Predictions of a model fitted to DFT for known or invented materials

Task: estimate the ML-r2SCAN meta-GGA result for tetragonal In<sub>2</sub>Sc<sub>5</sub>Si(101) surface (I4/mcm).
Answer: DFT-r2SCAN adsorption energy of atomic fluorine -3.4 eV